Neural-network predictions for known or invented materials (not first-principles results):

ML-r²SCAN gives ZnPtRhZr in No. 12 a resistivity–mean free path product along the best axis of 7.8 ×10⁻¹⁶ Ω m².